Neural-network predictions for possibly hypothetical materials

[ML-r2SCAN+U] rhombohedral Mn3Fe(PO4)6 (space group R3): imaginary permittivity ε″ at 633 nm = 0.8
[ML-r2SCAN+rVV10] tetragonal Au2GeSe4 (space group I-42m): average imaginary part of the interband relative permittivity (800–2500 nm) = 13.5
[ML-r²SCAN] rhombohedral BaPtSi2 (space group R-3m): interband ε2 at 1.25 eV = 13.2
[ML-HSE06] orthorhombic Na2TiS4 (space group Pbca): predicted Eg^SOC = 2.25 eV